Surrogate-model predictions

polar orthorhombic hafnium dioxide (space group Pca21), Al_{Hf}-Lu_{Hf} associate
functional: ML-predicted hybrid DFT (HSE06)
remark: shallow levels aren't counted
charge-state transition level (+1/0) referenced to the VBM: 0.5 eV